Surrogate-model predictions

compound; functional; remark; work of separation W_sep [J/m^2]
C2/c Ta6S(001) on P3121 BeF2(10-10); ML-estimated r²SCAN+rVV10; this method failed a lab check: work of separation; 0.93
CaZn2As2 (10-11) covered by PdHg (110); ML-estimated r²SCAN+rVV10; this method failed a lab check: work of separation; 0.96
LiGa (111) covered by Na (110); ML-estimated r²SCAN+rVV10; -; 0.59
ScAlO3 (110) covered by AlTaO4 (010); ML-estimated r²SCAN+rVV10; -; 2.35
BaCu2O2 (001) covered by BaZrO3 (100); ML-estimated r²SCAN+rVV10; -; 2.42
CaF2 (110) covered by CaI2 (0001); ML-estimated r²SCAN+rVV10; -; 0.21
Mg (0001) covered by Cu (100); ML-estimated r²SCAN+rVV10; -; 2.31
P63mc ZnO(10-10) on Pnnm FeP2(010); ML-estimated r²SCAN+rVV10; -; 1.17
I41/a SrWO4(001) on Fd-3m Ca2Ta2O7(100); ML-estimated r²SCAN+rVV10; -; 1.2
P6/mmm YCu5(11-21) on Pmmm KAuO2(001); ML-estimated r²SCAN+rVV10; this method failed a lab check: work of separation; 0.34
ZnSnP2 (110) covered by PdTe (10-10); ML-estimated r²SCAN+rVV10; this method failed a lab check: work of separation; 1.07
KNO3 (11-20) covered by YF3 (010); ML-estimated r²SCAN+rVV10; -; 0.4
LuPd (111) covered by Cr (111); ML-estimated r²SCAN+rVV10; -; 2.96
Mg3Sb2 (0001) covered by ZrTe2 (0001); ML-estimated r²SCAN+rVV10; this method failed a lab check: work of separation; 0.56
Fm-3m Pt(111) on Pnma GdScO3(110); ML-estimated r²SCAN+rVV10; this method failed a lab check: work of separation; 1.48
Na2HgO2 (001) covered by Ba2PCl (0001); ML-estimated r²SCAN+rVV10; -; 0.14
Fd-3m MgCu2(111) on P42/mnm MnF2(100); ML-estimated r²SCAN+rVV10; this method failed a lab check: work of separation; 1.33
La2O2Te (101) covered by SrWO4 (101); ML-estimated r²SCAN+rVV10; -; 0.79
Cr (110) in contact with MoO2 (100) (tugarinovite structure); ML-estimated r²SCAN+rVV10; this method has passed no lab check, and failed one on pairs that react; 2.84
Mg4Ta2O9 (0001) covered by Cu (111); ML-estimated r²SCAN+rVV10; this method failed a lab check: work of separation; 0.78
P42/nmc HfO2(100) on P-3m1 Ba3MgNb2O9(11-20); ML-estimated r²SCAN+rVV10; -; 1.78
CoGe (001) covered by Nb3Ge (100); ML-estimated r²SCAN+rVV10; -; 4.53
Mo2B (001) covered by Al (100); ML-estimated r²SCAN+rVV10; -; 4.37
Tb (10-11) covered by Li (110); ML-estimated r²SCAN+rVV10; -; 1.33